Values estimated by a neural network for possibly hypothetical materials (not first-principles results).

GaSi13As6IrPd (P-1, #2), (001) face | ML-PBEsol | surface energy σ: 0.87 J m⁻²
LiIn4RhBi3 (P-43m, #215), (100) face | ML-r2SCAN+rVV10 | surface energy σ: 0.60 J m⁻²
BaV2WO6 (P-62m), (10-10) surface | ML-r2SCAN | surface energy σ: 1.14 J m⁻²
ordered Na0.5Li0.5LaGaSbS6 (P42/n, #86), (100) face | ML-r2SCAN | surface energy σ: 0.38 J m⁻²
FeCo4Al3 (P4/mmm, #123), (001) face | ML-r2SCAN | surface energy σ: 2.72 J m⁻²
ScRh2Bi (Fm-3m), (111) surface | ML-r2SCAN | surface energy σ: 1.04 J m⁻²
Er4SiS2 (Fmm2, #42), (100) face | ML-r2SCAN | surface energy σ: 0.96 J m⁻²
LaBr3 (P63/m, #176), (11-22) face | ML-r2SCAN+rVV10 | surface energy σ: 0.29 J m⁻²
Mg6WO8 (Fm-3m), (111) surface | ML-r2SCAN+U+rVV10 | surface energy σ: 1.68 J m⁻²
Au2Ga2In (P63/mmc, #194), (10-11) face | ML-r2SCAN | surface energy σ: 0.81 J m⁻²
Rb2ZnSe2 (Ibam, #72), (010) face | ML-r2SCAN+rVV10 | surface energy σ: 0.25 J m⁻²
ThGeTe (Imm2), (100) surface | ML-r2SCAN+rVV10 | surface energy σ: 1.00 J m⁻²
La2PtIn (Cmcm, #63), (150) face | ML-r2SCAN | surface energy σ: 0.82 J m⁻²
Mg2TaCu2MoRh2 (P2/m, #10), (001) face | ML-r2SCAN | surface energy σ: 1.40 J m⁻²
UNi3AlGe (P6/mmm, #191), (10-11) face | ML-r2SCAN | surface energy σ: 1.77 J m⁻²
Sr2NiSbO6 (I4mm, #107), (100) face | ML-r2SCAN+rVV10 | surface energy σ: 1.33 J m⁻²
HfGe2O6 (C2/c, #15), (100) face | ML-r2SCAN | surface energy σ: 0.84 J m⁻²
MgPtSn (F-43m), (110) surface | ML-r2SCAN | surface energy σ: 1.06 J m⁻²
Nb20Os7Au3 (Amm2, #38), (013) face | ML-r2SCAN | surface energy σ: 2.68 J m⁻²
ordered PbSe0.5S0.5 (R-3m, #166), (11-23) face | ML-r2SCAN+rVV10 | surface energy σ: 0.44 J m⁻²
C5H3CuIN3S (P21/c, #14), (001) face | ML-r2SCAN | surface energy σ: 0.06 J m⁻²
IrIn2 (Fm-3m, #225), (211) face | ML-r2SCAN | surface energy σ: 1.12 J m⁻²
Sc3HgN (Pm-3m), (110) surface | ML-r2SCAN | surface energy σ: 1.81 J m⁻²
CsBi2 (Fd-3m, #227), (331) face | ML-r2SCAN | surface energy σ: 0.22 J m⁻²
CuZn2AlS4 (Pc), (10-2) surface | ML-r2SCAN | surface energy σ: 0.55 J m⁻²
Hf3O2 (Pmn21, #31), (012) face | ML-PBEsol | surface energy σ: 2.00 J m⁻²
La3Pb (Pnma, #62), (121) face | ML-r2SCAN | surface energy σ: 0.77 J m⁻²
Se5Bi3 (I4/mcm), (100) surface | ML-RPBE | surface energy σ: 0.06 J m⁻²
Sc5Ge6 (Cmmm, #65), (201) face | ML-r2SCAN | surface energy σ: 0.90 J m⁻²
Sr6Sc5Cu2Bi9 (Fdd2, #43), (101) face | ML-r2SCAN | surface energy σ: 0.64 J m⁻²
Y9In3C2 (P-3m1), (10-10) surface | ML-r2SCAN | surface energy σ: 1.18 J m⁻²
Fe13Ge3 (Amm2, #38), (001) face | ML-r2SCAN | surface energy σ: 1.76 J m⁻²